Au3Bi3NpS8 (R-3m, rhombohedral) | ML-r2SCAN+rVV10 shifted to the HSE06 gap | real part of the refractive index at 589 nm with the electric field perpendicular to c 3.68